Q: What does ML-r²SCAN give for LiAgAl2S4 [P2_1, No. 4]?
A: The optical dielectric constant calculated with r2SCAN is 4.56.

Q: What does ML-HSE give for Y2TeSe2 [Immm, No. 71]?
A: The ion-clamped dielectric constant is 6.46.

Task: estimate the ML-HSE result for TiO2(N2O4) [P-1, No. 2].
Answer: ion-clamped dielectric constant 3.14

Task: estimate the ML-HSE result for CaBi4Si3O13 [P63].
Answer: ion-clamped dielectric constant 4.02

Task: estimate the ML-r²SCAN result for Ca3SnSe4 [Cmmm, No. 65].
Answer: optical dielectric constant calculated with r2SCAN 6.72

Task: estimate the ML-r2SCAN and r2SCAN+rVV10 result for C7H3CdNO4 [P2_1/c, No. 14].
Answer: ion-clamped dielectric constant 3.12

Task: estimate the ML-r²SCAN result for Rb7Ca2Ge4As7P2 [Ibam, No. 72].
Answer: optical dielectric constant calculated with r2SCAN 5.96

Task: estimate the ML-HSE result for Ba3Zr2O7 [Fmm2].
Answer: ion-clamped dielectric constant 3.98